Task: estimate the ML-r2SCAN+rVV10 result for amorphous As53Si3Te33Se11 (remark: a learned potential made the glass).
Answer: formation energy 0.08 eV per atom

Task: estimate the ML-r2SCAN+rVV10 result for HfLuSiAlOx glass (Hf:Lu:Si:Al = 55:20:13:12) (remark: a learned potential made the glass).
Answer: formation energy -3.58 eV per atom

Q: What does ML-r2SCAN+rVV10 give for ZnSnWOx glass (Zn:Sn:W = 35:34:31) (remark: a learned potential made the glass)?
A: The formation energy is -1.91 eV per atom.

Task: estimate the ML-r2SCAN+rVV10 result for amorphous Si57Zn34B9 oxide (remark: a learned potential made the glass).
Answer: formation energy -2.54 eV per atom

Q: What does ML-r²SCAN give for non-crystalline Fe–W–Hf–Ti (64 at.% Fe, 27 at.% W, 5 at.% Hf and 4 at.% Ti) (remark: a learned potential made the glass)?
A: The formation energy is 0.25 eV per atom.

Q: What does ML-r2SCAN+rVV10 give for silicon titanium oxide glass (Ti/(Si+Ti) = 0.35) (remark: a learned potential made the glass)?
A: The formation energy is -3.05 eV per atom.

Task: estimate the ML-r²SCAN result for amorphous Ti61B20W19 (remark: a learned potential made the glass).
Answer: formation energy -0.08 eV per atom

Q: What does ML-r²SCAN give for non-crystalline Al–Co–B (68 at.% Al, 19 at.% Co and 13 at.% B) (remark: a learned potential made the glass)?
A: The formation energy is -0.07 eV per atom.

Task: estimate the ML-r2SCAN+rVV10 result for amorphous As23Ge17Sb5Te55 (remark: a learned potential made the glass).
Answer: formation energy 0.08 eV per atom

Q: What does ML-r2SCAN+rVV10 give for SiTaOx glass (Si:Ta = 73:27) (remark: a learned potential made the glass)?
A: The formation energy is -2.97 eV per atom.

Q: What does ML-r2SCAN+rVV10 give for Si-Ge-O-N glass (cation ratio Si:Ge = 63:37, N/(N+O) = 0.52) (remark: a learned potential made the glass)?
A: The formation energy is -1.52 eV per atom.

Task: estimate the ML-r2SCAN+rVV10 result for Si-Ba-Al-O-N glass (cation ratio Si:Ba:Al = 77:14:9, N/(N+O) = 0.23) (remark: a learned potential made the glass).
Answer: formation energy -2.58 eV per atom